Neural-network predictions for possibly hypothetical materials

Within ML-DFT (r2SCAN), hexagonal Pr2Sm14Te7O17 [P61] is found to have a hole polaron mass of 1.5 m_e.